Surrogate-model predictions

| Crystal | Functional | Remark | Result |
|---|---|---|---|
| Fm-3m Al(100) with a P63/mmc Co(10-10) overlayer | ML-predicted r2SCAN+rVV10 | - | work of separation (WoS) 3.67 J/m² |
| Cmmm Ta5B6(010) on Pnnm Pd2B(010) | ML-predicted r2SCAN+rVV10 | - | work of separation (WoS) 3.19 J/m² |
| Pna21 CdP2(100) with a Pm-3m Sr3SnO(110) overlayer | ML-predicted r2SCAN+rVV10 | this method failed a lab check: work of separation | work of separation (WoS) 1.04 J/m² |
| Pm-3m NbO(110) with a Fm-3m NbN(100) overlayer | ML-predicted r2SCAN+rVV10 | - | work of separation (WoS) 1.79 J/m² |
| Pnma Ca2Ge(100) with a P4/mmm Ba2Nb5O9(001) overlayer | ML-predicted r2SCAN+rVV10 | this method failed a lab check: work of separation | work of separation (WoS) 1.84 J/m² |
| P42/mnm MoO2(100) with a Pbcn V2C(110) overlayer | ML-predicted r2SCAN+rVV10 | - | work of separation (WoS) 3.96 J/m² |
| P63/mmc La(0001) on R-3m MgCN2(01-12) | ML-predicted r2SCAN+rVV10 | this method failed a lab check: work of separation | work of separation (WoS) 0.83 J/m² |
| I41/a BaWO4(101) on I41/amd ThSiO4(110) | ML-predicted r2SCAN+rVV10 | - | work of separation (WoS) 0.96 J/m² |
| P-3m1 MgO2H2(0001) with a P63mc CdS(0001)A overlayer | ML-predicted r2SCAN+rVV10 | - | work of separation (WoS) 0.27 J/m² |
| Fm-3m Na2S(111) with a P63/mmc TiSe(10-10) overlayer | ML-predicted r2SCAN+rVV10 | this method failed a lab check: work of separation | work of separation (WoS) 0.2 J/m² |
| C2/m As2Te3(001) with a Fm-3m Pt(111) overlayer | ML-predicted r2SCAN+rVV10 | this method failed a lab check: work of separation | work of separation (WoS) 2.06 J/m² |
| I4/mmm Ba2SnO4(001) on P63/mmc LaSeF(10-10) | ML-predicted r2SCAN+rVV10 | - | work of separation (WoS) 0.81 J/m² |
| P63/mmc AuSn(10-10) with a P4/nmm HfSiS(001) overlayer | ML-predicted r2SCAN+rVV10 | - | work of separation (WoS) 0.5 J/m² |
| I4/mcm Ba3TiS5(001) with a Fm-3m NiO(100) overlayer | ML-predicted r2SCAN+rVV10 | - | work of separation (WoS) 0.74 J/m² |
| P4/mmm FePt(001) on Pm-3m TlCl(100) | ML-predicted r2SCAN+rVV10 | this method failed a lab check: work of separation | work of separation (WoS) 0.48 J/m² |
| P213 CoSi(110) with a P63/mmc Be(10-10) overlayer | ML-predicted r2SCAN+rVV10 | - | work of separation (WoS) 2.93 J/m² |
| P4/mbm Ta3B2(111) on I41/amd ScVO4(101) | ML-predicted r2SCAN+rVV10 | this method failed a lab check: work of separation | work of separation (WoS) 2.2 J/m² |
| Fm-3m Al(100) on Pnnm Pd2B(110) | ML-predicted r2SCAN+rVV10 | - | work of separation (WoS) 2.77 J/m² |
| P-3m1 Ag2BaS2(0001) with a P42/mnm GeO2(101) overlayer | ML-predicted r2SCAN+rVV10 | - | work of separation (WoS) 0.51 J/m² |
| I-43d Bi4Si3O12(100) with a Cmcm NbB(010) overlayer | ML-predicted r2SCAN+rVV10 | this method failed a lab check: work of separation | work of separation (WoS) 2.62 J/m² |
| P4/mmm FePt(001) with a P63/mmc Ta3AlC2(0001) overlayer | ML-predicted r2SCAN+rVV10 | - | work of separation (WoS) 5.99 J/m² |
| R-3m B6As(10-11) with a Pm-3m TiRu(110) overlayer | ML-predicted r2SCAN+rVV10 | this method failed a lab check: work of separation | work of separation (WoS) 4.59 J/m² |
| Cmcm CrB(010) on P63/mmc CuScO2(10-10) | ML-predicted r2SCAN+rVV10 | this method failed a lab check: work of separation | work of separation (WoS) 2.06 J/m² |
| R-3m CaGa2As2(10-14) with a Pm-3m ScRh3(100) overlayer | ML-predicted r2SCAN+rVV10 | this method failed a lab check: work of separation | work of separation (WoS) 3.13 J/m² |
| Pnnm NiSb2(010) on P21/c NdS2(100) | ML-predicted r2SCAN+rVV10 | this method failed a lab check: work of separation | work of separation (WoS) 0.71 J/m² |
| Cmcm Al2TiO5(010) with a P41212 SiO2(100) overlayer | ML-predicted r2SCAN+rVV10 | - | work of separation (WoS) 1.95 J/m² |
| P63mc ZnO(0001)A on Fm-3m CdF2(111) | ML-predicted r2SCAN+rVV10 | - | work of separation (WoS) 1.57 J/m² |
| Fm-3m HoS(100) with a P21/c MoO2(010) overlayer | ML-predicted r2SCAN+rVV10 | - | work of separation (WoS) 1.93 J/m² |
| Cmc21 Zn2PN3(100) with a Fm-3m Li2O(111) overlayer | ML-predicted r2SCAN+rVV10 | - | work of separation (WoS) 0.95 J/m² |
| P63/mmc Zr(0001) with a P-62m Pd2Si(10-10) overlayer | ML-predicted r2SCAN+rVV10 | - | work of separation (WoS) 4.09 J/m² |
| Pm-3m ScPt(110) with a Fm-3m Rh2P(111) overlayer | ML-predicted r2SCAN+rVV10 | - | work of separation (WoS) 2.9 J/m² |
| Na(110) in contact with VSi-ended A15-type V3Si(001) | ML-predicted r2SCAN+rVV10 | this method has passed no lab check, and failed one on pairs that react | interfacial cleavage energy 1.34 J/m² |